Formula, Symmetry, Theory, Result
MnCuZnP2, Pm, ML-r2SCAN+rVV10, permittivity at 633 nm (ε2) 14.3
GaKP₂Sn, "C222₁, no. 20", ML-r2SCAN+rVV10, density 3.76 g/cm³
AgAuBa₄Cu₃Ni₃, "Fmmm, no. 69", ML-r²SCAN, transverse sound speed 1.63 km/s
Ba₂Ir₃Pt₂, "C2/m, no. 12", ML-r²SCAN, resistivity times mean free path along best axis 13.8 ×10⁻¹⁶ Ω m²